A fitted model's guesses for real and hypothetical materials (not simulated directly).

formula; functional; remark; formation energy [eV/atom]
a-Si–Te–Se (12 at.% Si, 85 at.% Te and 3 at.% Se); ML-r2SCAN+rVV10; a learned potential made the glass; 0.07
a-AlHfOx (Al:Hf = 69:31); ML-r2SCAN+rVV10; a learned potential made the glass; -3.40
a-Te-Ti-O (cation ratio Te:Ti = 90:10); ML-r2SCAN+rVV10; a learned potential made the glass; -1.29
a-HfZrTaAlOx (Hf:Zr:Ta:Al = 63:24:9:4); ML-r2SCAN+rVV10; a learned potential made the glass; -3.63
a-Mg–As–Sb–S (19 at.% Mg, 45 at.% As, 19 at.% Sb and 17 at.% S); ML-r2SCAN+rVV10; a learned potential made the glass; -0.38
a-NbHfOx (Nb:Hf = 60:40); ML-r2SCAN+rVV10; a learned potential made the glass; -3.17
a-ZnGaGeAlOx (Zn:Ga:Ge:Al = 63:16:14:7); ML-r2SCAN+rVV10; a learned potential made the glass; -1.80
a-Y-Si-O-N (cation ratio Y:Si = 74:26, N/(N+O) = 0.16); ML-r2SCAN+rVV10; a learned potential made the glass; -3.31
a-Si-Hf-O (cation ratio Si:Hf = 76:24); ML-r2SCAN+rVV10; a learned potential made the glass; -3.11
a-Sn–Ge–Te (18 at.% Sn, 48 at.% Ge and 34 at.% Te); ML-r2SCAN+rVV10; a learned potential made the glass; 0.05
a-NbZrTiWOx (Nb:Zr:Ti:W = 44:24:23:9); ML-r2SCAN+rVV10; a learned potential made the glass; -3.06
a-TiYBOx (Ti:Y:B = 45:41:14); ML-r2SCAN+rVV10; a learned potential made the glass; -3.48
a-Zr–Si–B–P (7 at.% Zr, 27 at.% Si, 23 at.% B and 43 at.% P); ML-r²SCAN; a learned potential made the glass; -0.12
a-AlSiZrOx (Al:Si:Zr = 73:22:5); ML-r2SCAN+rVV10; a learned potential made the glass; -3.17
a-ZnSiWOx (Zn:Si:W = 69:18:13); ML-r2SCAN+rVV10; a learned potential made the glass; -2.03
a-Al-B-O-N (cation ratio Al:B = 80:20, N/(N+O) = 0.37); ML-r2SCAN+rVV10; a learned potential made the glass; -2.35
a-Sn–Se–S (19 at.% Sn, 25 at.% Se and 56 at.% S); ML-r2SCAN+rVV10; a learned potential made the glass; -0.11
a-SiBCN (atomic ratio Si:B:C:N = 3:54:37:6, 2.797 g/cc); ML-r2SCAN+rVV10; a learned potential made the glass; 0.21
amorphous Si54Al25Mo21 oxide; ML-r2SCAN+rVV10; a learned potential made the glass; -2.85
a-Ge–Si–Te–S (12 at.% Ge, 11 at.% Si, 54 at.% Te and 23 at.% S); ML-r2SCAN+rVV10; a learned potential made the glass; -0.14
a-TiGeWOx (Ti:Ge:W = 50:36:14); ML-r2SCAN+rVV10; a learned potential made the glass; -2.53
a-Ta-Si-O-N (cation ratio Ta:Si = 72:28, N/(N+O) = 0.42); ML-r2SCAN+rVV10; a learned potential made the glass; -2.17
Ti–Ga metallic glass (77 at.% Ti and 23 at.% Ga); ML-r²SCAN; a learned potential made the glass; -0.16
a-SiSnZnGaOx (Si:Sn:Zn:Ga = 33:29:20:18); ML-r2SCAN+rVV10; a learned potential made the glass; -2.17